{"formula": "RhSb", "sg": "P2_13", "xc": "ML-r2SCAN", "electron-phonon resistivity at 300 K [μΩ cm]": 53}
{"formula": "amorphous As5Se84Te11", "xc": "ML-HSE06", "remark": "a learned potential made the glass", "predicted gap without tail states [eV]": 1.91}
{"formula": "Ac6Ag3H4BrO12", "sg": "P21", "xc": "ML-r²SCAN+rVV10", "bulk elastic modulus [GPa]": 72}
{"formula": "As3KMnO12Pb2Zn", "sg": "I4_1/a", "xc": "ML-r²SCAN+U", "predicted band gap [eV]": 2.91}
{"formula": "film of Mg2Cu on diamond (111)", "xc": "ML-r²SCAN with HSE06 band edges", "remark": "this method failed a lab check", "φ_Bn [eV]": 4.32}
{"formula": "PbBi2F8", "sg": "C2/c", "xc": "ML-r²SCAN+U", "shear modulus of elasticity [GPa]": 26.6}
{"formula": "BiCu2LiO4", "sg": "P4/nmm", "xc": "ML-r²SCAN+rVV10", "bulk elastic modulus [GPa]": 80}
{"formula": "IrO6PbPd", "sg": "P3m1", "xc": "ML-r2SCAN", "predicted band gap [eV]": 0.00}
{"formula": "ML zirconium nitride chloride/zirconium carbide (100) interface", "xc": "ML-r²SCAN+rVV10", "unrelaxed W_sep [J m-2]": 0.52}
{"formula": "Ge15P2", "sg": "R-3", "case": "(0001) surface", "xc": "ML-r2SCAN", "specific surface energy [J m-2]": 0.97}
{"formula": "β-(Al0.125Ga0.875)2O3/β-Al0.5In0.5GaO3, strained to β-Al1.5In0.25Ga0.25O3 (010)", "xc": "an ML model of a dielectric-dependent hybrid + SOC", "remark": "this method failed a lab check", "barrier height for holes going from β-Al0.25Ga1.75O3 to β-Al0.5In0.5GaO3 [eV]": -0.24}
{"formula": "Ga4Sb2SeSi", "sg": "Pmma", "xc": "ML-r²SCAN, averaged at 300 K, over all directions", "direction-averaged hole mass [m₀]": 0.297}
{"formula": "CuYZr2", "sg": "P4mm", "xc": "ML-r2SCAN", "predicted band gap [eV]": 0.00}
{"formula": "Cu5Na8O10", "sg": "Cm", "case": "Mg on the Cu site (MgCu)", "xc": "ML-DD-RSH-CAM", "remark": "further charges may be stable", "donor level (+/0) above E_v [eV]": 1.41}
{"formula": "Pd2V3TeS6", "sg": "P-62m", "case": "(20-21) surface", "xc": "ML-r2SCAN", "WF [eV]": 5.08}
{"formula": "film of CaGe on O-terminated diamond (100)", "xc": "ML-r2SCAN", "interface energy E_int [J m-2]": -4.20}
{"formula": "cubic terbium nitride (100)/rhombohedral barium hexafluorogermanate (11-20)", "xc": "ML-r²SCAN+rVV10", "remark": "this method failed a lab check", "ideal work of separation (W_sep) [J m-2]": 0.53}
{"formula": "LaInSiO", "sg": "R-3m", "xc": "ML-r2SCAN", "low-frequency dielectric constant": 24.8}
{"formula": "BaCo2CSe3S", "sg": "P1", "case": "at 300 K", "xc": "ML-r²SCAN+rVV10", "monoisotopic lattice thermal conductivity [W/(m K)]": 0.84}
{"formula": "monolayer α-In2Se3 (octahedral In down) on Sn(101)", "xc": "ML-r²SCAN+rVV10", "unrelaxed W_sep [J m-2]": 0.48}
{"formula": "ML antimony telluride/osmium (0001) interface", "xc": "ML-r²SCAN+rVV10", "unrelaxed W_sep [J m-2]": 2.02}
{"formula": "amorphous germanium-arsenic-antimony-tellurium (23 at.% Ge, 34 at.% As, 25 at.% Sb and 18 at.% Te)", "xc": "ML-r²SCAN+rVV10", "remark": "a learned potential made the glass", "volumetric mass density [g/cm3]": 5.51}
{"formula": "Fr2EuMn3SnBr12", "sg": "P213", "xc": "ML-r²SCAN+rVV10", "electron band mass [m₀]": 3.2}
{"formula": "crystalline MoAlC2 on amorphous Al2O3 with 4.5 O/nm² between them", "xc": "ML-r2SCAN", "remark": "a learned potential made the glass", "rigid work of separation [J m-2]": 2.42}